Crystal  Symmetry  System  Functional  Remark  Result
Sc3CuS  Cmcm  -  ML-r²SCAN  -  ρ(300 K) 90 μΩ cm
monolayer PtS2 on a TiC(100) electrode  -  -  ML-r2SCAN+rVV10  -  unrelaxed interfacial cleavage energy 0.7 J m⁻²
hexagonal V2AlC(0001) on cubic ZnS(110)  -  -  ML-r2SCAN+rVV10 with HSE06 band edges  this method failed a lab check  Schottky barrier Φn 0.8 eV
ordered ScTe0.2S0.8  Immm  -  ML-r²SCAN  -  formation enthalpy -1.9 eV per atom
Mo9Ge  P2/m  -  ML-r²SCAN  -  predicted band gap Eg 0.0 eV
CaMg2P2  I4/mmm  -  ML-r2SCAN+rVV10  -  Tr(κL)/3 of the isotopically pure material at 300 K (BTE, r2SCAN functional) 4 W m⁻¹ K⁻¹
Gd10S19  P42/n  at 300 K  ML-r²SCAN  -  κL (isotopically pure) 2.5 W m⁻¹ K⁻¹
In0.1875Al0.8125P/In0.25Ga0.75P heterostructure on a (001) GaAs substrate  -  -  ML-HSE06 + spin-orbit coupling  this method failed a lab check  conduction band offset of In0.25Ga0.75P with respect to In0.1875Al0.8125P 0.4 eV
Al(001)/KBr(001) interface  -  -  ML-r2SCAN+rVV10  this method failed a lab check  work of separation 0.2 J m⁻²
amorphous Sb50S23Se27  -  -  ML-r2SCAN+rVV10  a learned potential made the glass  ΔEf -0.1 eV per atom
Ag3TeSe  R32  -  ML-r2SCAN+rVV10  -  predicted band gap Eg 0.0 eV
MnPt9Sc2  P4/mmm  -  ML-r²SCAN  -  plasma frequency 4.4 eV
Sr2LaZn6  P6/mmm  -  ML-r²SCAN  -  bulk modulus K 44 GPa
K4SrY2Sb2P14  R-3m  tellurium-on-antimony substitution (Te_{Sb})  ML-HSE  further charges may be stable  (+1/0) charge transition level above the VBM 1.2 eV
orthorhombic La3TaO7(110)/orthorhombic SrBi2Ta2O9(100) stack  -  -  ML-r2SCAN+rVV10  this method failed a lab check  work of separation 1.4 J m⁻²
AuTl5Al4  C2/m  -  ML-r²SCAN  -  predicted band gap Eg 0.0 eV
NbMo4  I4/mmm  (101) surface  ML-r²SCAN  -  work function φ 3.8 eV
F-terminated diamond(111) contacted by IrGa  -  -  ML-r2SCAN with HSE06 band edges  this method failed a lab check  Schottky barrier Φn 1.0 eV
PtSn4 on GaSb(001)  -  -  ML-r2SCAN with HSE06 band edges  this method failed a lab check  Schottky barrier Φn 0.4 eV
Nb (niobium)  -  dilute Al solute  ML-r²SCAN  -  enthalpy of dissolution of the solute from its elemental form -0.7 eV
Ba2AuPt  Immm  -  ML-r2SCAN+rVV10  -  predicted band gap Eg 0.0 eV
FeRu/a-HfSiO4 interface  -  -  ML-r²SCAN  a learned potential made the glass; this method failed a lab check  Φm,eff 4.6 eV
perovskite PbCaO3  -  -  ML-r²SCAN  -  predicted band gap Eg 1.2 eV
Sr4GaSbO8  Cmmm  -  ML-r²SCAN  -  CBM effective mass 0.4 m_e
cubic Ag2O(100) deposited on orthorhombic SiSe2(010)  -  -  ML-r2SCAN+rVV10 with HSE06 band edges  -  valence band offset of Ag2O with respect to SiSe2 1.4 eV
Ni(111) on BaWO4(101) (scheelite structure)  -  -  ML-r2SCAN+rVV10 with HSE06 band edges  -  Schottky barrier Φn 2.5 eV
a-C-H-Si-O (32 at.% H, 31 at.% Si and 5 at.% O, balance C, 2.075 g/cm3)  -  -  ML-r²SCAN  a learned potential made the glass  static dielectric constant 6.2
a-SiMgON (29.9 at.% Si, 6.1 at.% Mg, 60.1 at.% O and 3.8 at.% N)  -  -  an ML model of a learned potential  -  mass per unit volume 2.4 g/cm³
Fr2CaMnSiTe5  P21  temperature: 300  ML-r2SCAN+rVV10  -  Tr(κL)/3 of the isotopically pure material at 300 K (BTE, r2SCAN functional) 0.31 W m⁻¹ K⁻¹
ordered MgSn0.5Si0.5P2  I-4  praseodymium-on-magnesium substitution (Pr_{Mg})  ML-r2SCAN with HSE06 band edges  further charges may be stable; 4f levels left out  (0/-1) charge transition level above the VBM 2.2 eV
Fe7Zn3  C2/m  -  ML-r²SCAN  -  formation enthalpy 0.0 eV per atom
monolayer PtSe2 on a HfTe2 electrode  -  -  ML-r2SCAN+rVV10 with HSE06 band edges  this method failed a lab check  Schottky barrier Φn 0.8 eV